A fitted model's guesses (not simulated directly):

Compound; Space group; Functional; Modulus of rigidity [GPa]
Ca2AlNbO6; P1; ML-r²SCAN; 91